Estimates for ideal, clean interfaces

formula & method & remark & work of separation [J/m²] \\
\hline
NaInS$_2$(10$\bar{1}$4)/AgCuS(010) interface & estimated r2SCAN+rVV10 & - & 0.57 \\
InTe(100)/La$_2$O$_2$S(01$\bar{1}$1) interface & estimated r2SCAN+rVV10 & this method failed a lab check: work of separation & 0.5 \\
Fm-3m Ir2P(110) on F-43m InSb(100) & estimated r2SCAN+rVV10 & this method failed a lab check: work of separation & 1.96 \\
Ga$_2$AsP(001) [zincblende (100)]/Li$_2$Te(111) interface & estimated r2SCAN+rVV10 & - & 0.63 \\
ScGe(001)/CaZnF$_4$(101) interface & estimated r2SCAN+rVV10 & this method failed a lab check: work of separation & 1.62 \\
I4/mmm Tb2O2Te(101) on P-3m1 CaMg2As2(0001) & estimated r2SCAN+rVV10 & - & 0.9 \\
MoB(001)/Ni$_3$P(100) interface & estimated r2SCAN+rVV10 & - & 3.73 \\
I4/mmm Na2HgO2(110) on P3121 BeF2(10-11) & estimated r2SCAN+rVV10 & - & 1.41 \\
Ni$_3$Ge(100)/MgV$_2$O$_6$(001) interface & estimated r2SCAN+rVV10 & this method failed a lab check: work of separation & 1.76 \\
P21/c MoO2(10-1) on P63/mmc Co(10-11) & estimated r2SCAN+rVV10 & - & 2.34 \\
CuAl(001)/LiAlSi(110) interface & estimated r2SCAN+rVV10 & this method failed a lab check: work of separation & 2.12 \\
RbHoSe$_2$(0001)/CaMg$_2$Sb$_2$(0001) interface & estimated r2SCAN+rVV10 & - & 0.25 \\